# Learned estimates of DFT results for real and hypothetical materials

When a (100)-oriented RbSr₃ZnGeBr₅ surface in Pbcm is calculated with ML-r2SCAN+rVV10, the ionisation energy is 3.56 eV. When Ga₂AmSbO₆ in P6₃/mmc is calculated with ML-HSE06, the predicted energy band gap is 2.07 eV. We ran ML-r2SCAN+rVV10 on NbV₃O₁₀ in P4 and found that its shear elastic modulus is 44.7 GPa. We ran ML-HSE06 on substitutional C on the As site in β-LiAsSe₂ (remark: further charges may be stable) and found that its acceptor level (1−/0) above Ev is 0.59 eV.